Task: estimate the ML-r2SCAN with HSE06 band edges result for TiAl$_3$ in contact with ZnSe(001) (remark: this method failed a lab check).
Answer: n-type barrier height 0.77 eV

Q: What does ML-r2SCAN with HSE06 band edges give for ScGa$_3$ in contact with ZnSe(001) (remark: this method failed a lab check)?
A: The n-type barrier height is 0.65 eV.